Task: estimate the ML-DFT-r2SCAN result for tetragonal Sc4PdAg3 (space group P4/mmm).
Answer: bulk modulus 95 GPa